Estimates, from a fitted model

# ML-estimated atomic volume [Å³]; ML-estimated Debye temperature [kelvin]; ML-estimated highest phonon frequency [cm⁻¹]; ML-estimated fusion temperature [K]
Ba2MnCr2CuF14 | 13.34 312 650 1100
hexagonal Pr<sub>2</sub>Mn<sub>3</sub>Ag<sub>9</sub>P<sub>7</sub> (space group P-6, No. 174) | 17.95 253 320 1300
NbSnF<sub>7</sub> | 14.13 251 690 590
MnTeH<sub>8</sub>C<sub>4</sub>Cl<sub>3</sub> | 14.13 209 2800 440
Gd2CrC3 | 13.94 408 870 2100
Al<sub>4</sub>AgO<sub>6</sub>F | 10.95 592 910 1700
Zr<sub>5</sub>In<sub>4</sub>Fe<sub>2</sub> | 20.0 294 250 1500
NaEu3NbCl6 | 26.1 204 270 1100
Na<sub>2</sub>NiP<sub>4</sub>H<sub>8</sub>O<sub>16</sub> | 10.18 478 2600 790
La<sub>0.97</sub>Y<sub>0.03</sub>TaO<sub>2</sub>N | 13.29 408 760 2400
rhombohedral As<sub>6</sub>AuPt<sub>3</sub> (space group R-3m, No. 166) | 18.43 248 260 1100
LaAl<sub>3</sub>Pb<sub>2</sub>O<sub>8</sub> | 15.28 341 890 1600
CdSr<sub>3</sub>O<sub>4</sub> | 15.92 395 370 2100
B6Cu2O12Zn | 8.56 769 1300 1500
ZrMoO<sub>4</sub> | 11.24 577 750 2100
Ca<sub>2</sub>RhAgO<sub>3</sub>F<sub>5</sub> | 13.05 333 740 1100
MgNaBS3 (space group Pnma) | 20.2 319 860 980
Sr<sub>4</sub>Ga<sub>6</sub>WO<sub>16</sub> | 15.46 370 890 1800
CaWO<sub>3</sub> | 11.93 470 730 2000
AuBr<sub>2</sub> | 29.2 108 250 510
YbBi5Rh | 27.8 136 170 890
La<sub>0.25</sub>Ce<sub>0.75</sub> | 34.6 133 170 890
PH<sub>10</sub>C<sub>5</sub> | 9.83 243 3300 270
SeSiO4 | 12.69 439 1000 910